Machine-learning estimates (not simulated directly).

With ML-r2SCAN+rVV10, we obtain for amorphous Ti67In33 oxide (remark: a learned potential made the glass) a formation energy E_f of -2.9 eV atom⁻¹.
With ML-r2SCAN+rVV10, we obtain for a-Ge–As–Se (35 at.% Ge, 23 at.% As and 42 at.% Se) (remark: a learned potential made the glass) a formation energy E_f of -0.1 eV atom⁻¹.
Calculations on amorphous aluminum hafnium oxynitride (Al0.64Hf0.36O0.116N1.043) with ML-r2SCAN+rVV10 (remark: a learned potential made the glass) yield a formation energy E_f of -1.7 eV atom⁻¹.
With ML-r2SCAN+rVV10, we obtain for amorphous As12Sc12Se76 (remark: a learned potential made the glass) a formation energy E_f of -0.3 eV atom⁻¹.
Calculations on a-Mg0.57Al0.43Ox with ML-r2SCAN+rVV10 (remark: a learned potential made the glass) yield a formation energy E_f of -3.0 eV atom⁻¹.
With ML-r2SCAN+rVV10, we obtain for a-Ta0.42In0.28Zn0.18Zr0.12Ox (remark: a learned potential made the glass) a formation energy E_f of -2.7 eV atom⁻¹.
Calculations on a-Al0.39Hf0.32Zr0.17Si0.12Ox with ML-r2SCAN+rVV10 (remark: a learned potential made the glass) yield a formation energy E_f of -3.4 eV atom⁻¹.
With ML-r2SCAN+rVV10, we obtain for a-Hf0.7Zr0.19La0.11Ox (remark: a learned potential made the glass) a formation energy E_f of -3.7 eV atom⁻¹.